# Output of a DFT surrogate for possibly hypothetical materials (not calculations)

ML-r2SCAN+rVV10 run on film of monoclinic Ta2Se3 (10-1) on tetragonal K2HgO2 (001) finished: interfacial dipole = 1.57 eV